Machine-learning estimates for possibly hypothetical materials (not calculations):

ML-DFT-r2SCAN run on Ca₂Au₃Sn (Fmmm, No. 69) finished: E_form = -0.72 eV per atom
ML-r2SCAN+U run on Cu₇NiO₈ (P4/mmm, No. 123) finished: E_form = -0.80 eV per atom
ML-HSE06+D3 run on Na4CaBi2 (Fd-3m) finished: E_form = -0.59 eV per atom
ML-DFT-r2SCAN run on Ba₄Zn₆Cu₅Pt₈ (Fddd, No. 70) finished: E_form = -0.54 eV per atom
ML-r2SCAN+rVV10 run on C₂₀H₃₀Br₂Hg (Fmm2, No. 42) finished: E_form = -0.10 eV per atom
ML-DFT-r2SCAN run on KBiCr₂O₈ (P3̄, No. 147) finished: E_form = -1.81 eV per atom
ML-r2SCAN+rVV10 run on Ba4Sr8Ag7Au14 (R-3m) finished: E_form = -0.59 eV per atom
ML-r2SCAN+rVV10 run on C₁₄H₁₁ClN₂OAs (P1̄, No. 2) finished: E_form = -0.07 eV per atom
ML-r2SCAN+rVV10 run on Ba2BiZrTe5 (Cmc21) finished: E_form = -1.29 eV per atom
ML-r2SCAN+rVV10 run on CaHf2Ti2N5 (Immm) finished: E_form = -1.88 eV per atom
ML-DFT-r2SCAN run on BaNiC2 (P4/mmm) finished: E_form = 0.01 eV per atom
ML-r2SCAN+rVV10 run on Mg₄SnS₆ (C2/c, No. 15) finished: E_form = -1.31 eV per atom
ML-r2SCAN+rVV10 run on PuTi2Te2I4 (P4) finished: E_form = -1.04 eV per atom
ML-DFT-r2SCAN run on Ti₆InGa₂ (P4₂/mnm, No. 136) finished: E_form = -0.32 eV per atom
ML-DFT-r2SCAN run on CoCu₆Ga (Fm3̄m, No. 225) finished: E_form = 0.01 eV per atom
ML-DFT-r2SCAN run on ScIrGa2 (Cmcm) finished: E_form = -0.78 eV per atom